Compound  Space group  System  Functional  Remark  (+1/0) thermodynamic transition level above the valence band edge [eV]
SrTaF7  P21/m  substitutional tungsten impurity at the tantalum site  ML-r2SCAN with HSE06 band edges  further charges may be stable  4.6